At the ML-r²SCAN+rVV10 level, melt-quenched amorphous Si₀.₄₆Al₀.₂₈Ca₀.₁₈Ti₀.₀₈O₁.₆₈ (remark: a learned potential made the glass) shows a Young's modulus of 79 GPa. At the ML-r²SCAN+rVV10 level, amorphous Zr56Ni36Hf8 oxide (remark: a learned potential made the glass) shows a Young's modulus of 134 GPa. According to ML-DFT-r2SCAN, amorphous Al63B30Ta7 (remark: a learned potential made the glass; the modulus is about 15% above a fully relaxed glass's) has a Young's modulus of 135 GPa. At the ML-r²SCAN+rVV10 level, melt-quenched amorphous Na₀.₅Sc₀.₃₅Si₀.₁₅O₁.₀₇₅ (remark: a learned potential made the glass) shows a Young's modulus of 67 GPa. At the ML-r²SCAN+rVV10 level, amorphous Cu92Zn8 oxide (remark: a learned potential made the glass) shows a Young's modulus of 73 GPa. At the ML-r²SCAN+rVV10 level, melt-quenched amorphous Sb₀.₇₅Te₀.₂₅ (remark: a learned potential made the glass) shows a Young's modulus of 27.5 GPa. According to ML-r²SCAN+rVV10, melt-quenched amorphous ZrAlOxNy (Zr:Al = 82:18, O:N = 75:25) (remark: a learned potential made the glass) has a Young's modulus of 149 GPa. According to ML-r²SCAN+rVV10, melt-quenched amorphous Ge₁₁Sb₈Se₃₃Te₄₈ (remark: a learned potential made the glass) has a Young's modulus of 17.7 GPa. At the ML-r²SCAN+rVV10 level, amorphous B73Al18S9 oxide (remark: a learned potential made the glass) shows a Young's modulus of 38.0 GPa. At the ML-DFT-r2SCAN level, a-B₇Co₁₃Ta₈₀ (remark: a learned potential made the glass; the modulus is about 15% above a fully relaxed glass's) shows a Young's modulus of 153 GPa. According to ML-r²SCAN+rVV10, amorphous Si62Na17P17Al4 oxide (remark: a learned potential made the glass) has a Young's modulus of 53 GPa. At the ML-r²SCAN+rVV10 level, melt-quenched amorphous Bi₃₈Se₆₂ (remark: a learned potential made the glass) shows a Young's modulus of 23.6 GPa.